Surrogate-model predictions

Compound  Functional  Work of separation per unit area [J/m2]
ScAs(100) [Fm$\bar{3}$m] on TiSi$_{2}$(001) [Cmcm]  surrogate r2SCAN+rVV10  1.37
LaRh(001) [Cmcm] on La(0001) [P6$_{3}$/mmc]  surrogate r2SCAN+rVV10  2.12
NbSe$_{2}$(0001) [P6$_{3}$/mmc] on HoTe(100) [Fm$\bar{3}$m]  surrogate r2SCAN+rVV10  1.14
ScTe(10$\bar{1}$3) [P6$_{3}$/mmc] on RuAl(111) [Pm$\bar{3}$m]  surrogate r2SCAN+rVV10  3.81